Task: estimate the ML-r2SCAN+rVV10 with HSE06 band edges result for TaNi2(001) (I4/mmm)/Sb2Se3(100) (Pnma) (remark: this method failed a lab check).
Answer: Schottky barrier height for electrons 0.70 eV

Q: What does ML-HSE06+SOC give for Al0.5625Ga0.4375As0.1875Sb0.8125/InAs on InAs(001) (remark: this method failed a lab check)?
A: The hole barrier from Al0.5625Ga0.4375As0.1875Sb0.8125 into InAs is 0.30 eV.

Task: estimate the ML-DFT (r2SCAN) result for amorphous As oxynitride with 20% N (remark: a learned potential made the glass).
Answer: energy of formation -1.47 eV atom⁻¹

Task: estimate the ML-r2SCAN+rVV10 result for AsSSe (No. 186).
Answer: shear modulus 13.0 GPa

Q: What does ML-DFT (r2SCAN) give for a (010)-oriented surface of Co5Ga7Y (No. 44)?
A: The E_surf is 1.42 J/m2.

Task: estimate the ML-r2SCAN+rVV10 with HSE06 band edges result for Ir3Si(001) (I4/mcm)/MgO2H2(0001) (P-3m1) (remark: this method failed a lab check).
Answer: Schottky barrier height for electrons 4.26 eV

Task: estimate the ML-hybrid DFT (HSE06) result for CdBeTe2 (P-4m2).
Answer: estimated electronic band gap 2.32 eV

Task: estimate the ML-r2SCAN+rVV10 result for a KCl(110) (Fm-3m)/GeTe(100) (Fm-3m) junction, fit 2 (remark: this method failed a lab check).
Answer: work of separation per unit area 0.28 J/m2

Task: estimate the ML-r2SCAN+D3 result for amorphous Ga13Sb87 (remark: a learned potential made the glass).
Answer: energy of formation -0.07 eV atom⁻¹

Task: estimate the ML-DFT (r2SCAN) result for Ti2FeOs (Fm-3m).
Answer: formation energy -0.51 eV atom⁻¹

Q: What does ML-r2SCAN+rVV10 give for Ir5Rb3Se5 (No. 44)?
A: The formation energy is -0.47 eV atom⁻¹.

Q: What does ML-DFT (r2SCAN) give for CdSiAg2Se2S2 (Pc)?
A: The estimated electronic band gap is 1.43 eV.

Q: What does ML-hybrid DFT (HSE06) give for amorphous Ta35La34Al31 oxide (remark: a learned potential made the glass)?
A: The estimated band gap including tail states is 5.20 eV.

Task: estimate the ML-DFT (r2SCAN) result for the (100) surface of Ba2V2O7 (Cmc21) (from the bulk band edges).
Answer: VBM depth below vacuum 5.44 eV

Q: What does ML-HSE06+SOC give for the junction between InAlP (In fraction 0.1875) and GaAs on InP(001) (remark: this method failed a lab check)?
A: The hole barrier from In0.1875Al0.8125P into GaAs is -0.75 eV.

Task: estimate the ML-DFT (r2SCAN) result for an amorphous SiO2/HfO2 gate stack with 75% Mg–25% Sc oxide dipole layer (remark: a learned potential made the glass; this method failed a lab check; the HfO2 is largely crystalline).
Answer: change in threshold voltage -0.312 V

Task: estimate the ML-DFT (r2SCAN) result for BiIn3Mg3 (No. 65).
Answer: shear modulus 10.6 GPa

Q: What does ML-DFT (r2SCAN) give for nickel nitrate (No. 15)?
A: The clamped-ion dielectric permittivity ε(∞) is 2.88.

Q: What does ML-r2SCAN+rVV10 give for Al2Cl8InK (No. 89)?
A: The formation energy is -1.83 eV atom⁻¹.

Task: estimate the ML model of a dielectric-dependent hybrid+SOC result for the junction between β-Al1.25In0.5Ga0.25O3 and β-AlIn0.5Ga0.5O3 on β-In0.25Ga1.75O3(001) (remark: this method failed a lab check).
Answer: hole barrier from β-Al1.25In0.5Ga0.25O3 into β-AlIn0.5Ga0.5O3 -0.14 eV

Q: What does ML-DFT (r2SCAN) give for a (100)-oriented surface of barium manganese fluoride (No. 62)?
A: The VBM depth below vacuum is 4.23 eV.

Q: What does ML-DFT (r2SCAN) give for a dilute Ag solute in Zr (P6/mmm)?
A: The E_sol relative to the pure solute element is 0.29 eV.

Task: estimate the ML-DFT (r2SCAN) result for SV3 (No. 223).
Answer: K0 222 GPa

Task: estimate the ML-DFT (r2SCAN) result for a (310)-oriented surface of MgNb3 (No. 63).
Answer: workfunction 3.94 eV